Estimates for ideal, clean interfaces

{"compound": "interface between Be(0001) and Ga2O3(0001) (corundum structure)", "method": "ML-estimated r2SCAN+rVV10", "remark": "this method failed a lab check: a work of adhesion's change between two substrates", "work of separation [J m⁻²]": 1.6}
{"compound": "AgIn5Se8(001) on monoclinic Al2O3(100)", "method": "ML-estimated r2SCAN+rVV10", "work of separation [J m⁻²]": 0.3}
{"compound": "Ti2GaC(0001) on Pd7Se2(100)", "method": "ML-estimated r2SCAN+rVV10", "work of separation [J m⁻²]": 4.4}
{"compound": "Pbcn V2C(110) on Im-3m Ta(110)", "method": "ML-estimated r2SCAN+rVV10", "work of separation [J m⁻²]": 4.5}